Formula & Symmetry & Method & Elastic constant (C33) [GPa] \\
\hline
Pd3 Pt2 Sc1 Sr2 Zn8 & P1, No. 1 & ML-r2SCAN & 106 \\
Sc1 Y3 & Pmm2, No. 25 & ML-r2SCAN & 90 \\